At the ML-r2SCAN+rVV10 level, P-6m2 LiPd(10-10) on Fd-3m Ge(110) (remark: this method failed a lab check) shows a work of separation W_sep of 2.69 J/m2.
According to ML-r2SCAN+rVV10, Im-3m Na(100) on P213 CoSi(100) (remark: this method failed a lab check) has a work of separation W_sep of 1.31 J/m2.
At the ML-r2SCAN+rVV10 level, tetragonal ScPO₄(110) grown on hexagonal Pr(0001) (remark: this method failed a lab check) shows a work of separation W_sep of 1.62 J/m2.
At the ML-r2SCAN+rVV10 level, hexagonal InN(112̄0) grown on rhombohedral B(112̄0), fit 2 (remark: this method failed a lab check) shows a work of separation W_sep of 2.82 J/m2.